# Neural-network predictions for real and hypothetical materials

compound & symmetry & case & functional & result \\
\hline
Ta5Re2Os8Zn5(100) surface & I4/mmm, #139 & - & ML-r2SCAN meta-GGA & work function 4.7 eV \\
Mo2Te & P4/nmm, #129 & Te and Mo on each other's sites, charge: 0 & ML-r²SCAN+rVV10 & swap energy ΔE_swap for two nearby atoms 4.0 eV \\